Estimates, from a fitted model

# ML-estimated Hill shear modulus [gigapascals]; ML-estimated enthalpy of formation [eV atom⁻¹]
RbBi(WO4)2: 35.7 -2.1
ZrHg2 (P6/mmm): 44.2 -0.29
ZrTi2 (Fd-3m): 33.2 -0.03
Yb2Ge2Te7: 14.2 -0.71
Mg2RuO4: 59 -2.2
PdS5: 9.2 -0.14
Cs5AlF8: 11.6 -3.3
Ga0.95Si0.05 (Fm-3m): 25.1 -0.03
BaNi1.9Co0.1As2: 30.4 -0.71
Pr2Dy3Ga7B8O30: 65 -2.9
Nb2IrS: 78 -0.74
Ti0.9Cu0.1: 44.1 -0.03
AlGe2: 36.3 -0.05
HfTa2Nb2Cr4Se18: 28.9 -0.9
TaNbV: 48.9 -0.06
K0.9Rb0.1CoF3: 36.6 -2.7